Compound	Symmetry	Method	ion-clamped dielectric constant (r²SCAN)
monoclinic NaTiF5	C2/c, #15	ML-r²SCAN	2.20